According to ML-r²SCAN+U shifted to the HSE06 gap, Y₂₄Cu₇VO₄₈ [P1] has a predicted absorption threshold measured from the band-gap energy of 0.036 eV.
According to ML-r²SCAN+U shifted to the HSE06 gap, SrCaCrF₇ [P6₃mc] has a predicted absorption threshold measured from the band-gap energy of 0.556 eV.
According to ML-r²SCAN+rVV10 shifted to the HSE06 gap, CdSb₂O₄ [P1̄] has a predicted absorption threshold measured from the band-gap energy of 0.178 eV.
At the ML-r²SCAN shifted to the HSE06 gap level, La₂(SeO₃)₃ [P1̄] shows a predicted absorption threshold measured from the band-gap energy of 0.089 eV.
At the ML-r²SCAN shifted to the HSE06 gap level, RbK₂MgF₅ [Immm] shows a predicted absorption threshold measured from the band-gap energy of 0.201 eV.
According to ML-r²SCAN shifted to the HSE06 gap, CeZnAsP [R3̄m] has a predicted absorption threshold measured from the band-gap energy of 0.204 eV.
At the ML-r²SCAN+rVV10 shifted to the HSE06 gap level, GdInBr₆ [C2] shows a predicted absorption threshold measured from the band-gap energy of 0.168 eV.
According to ML-r²SCAN+rVV10 shifted to the HSE06 gap, Sr₂Si₅N₈ [Cc] has a predicted absorption threshold measured from the band-gap energy of 0.523 eV.
At the ML-r²SCAN shifted to the HSE06 gap level, K₃FeH₆ [Pnma] shows a predicted absorption threshold measured from the band-gap energy of 0.354 eV.
According to ML-r²SCAN shifted to the HSE06 gap, Rb₁₅CaNp₃SiO₂₁ [R3m] has a predicted absorption threshold measured from the band-gap energy of 0.653 eV.
According to ML-r²SCAN+rVV10 shifted to the HSE06 gap, C₇H₁₅NaO₇Te [P2₁] has a predicted absorption threshold measured from the band-gap energy of 0.076 eV.
According to ML-r²SCAN shifted to the HSE06 gap, EuSiN3 [C2/m] has a predicted absorption threshold measured from the band-gap energy of 0.075 eV.